## B2P2N2O13 (P21)
ML-r2SCAN+U+rVV10 results
incompressibility: 25.5 GPa

## Rb2Pd3S4 (Fddd), Pd vacancy
ML-r2SCAN+rVV10 with HSE06 band edges results
remark: further charges may be stable
(0/-) thermodynamic transition level above the valence band edge: 1.07 eV

## Ca2HoO3F (R-3c)
ML-r2SCAN results
ΔHf: -3.59 eV per atom

## hexagonal Ti2AlC(0001) on an orthorhombic Sr2Ta2O7(010) substrate
ML-r2SCAN+rVV10 results
remark: this method failed a lab check
work of separation: 2.19 J m-2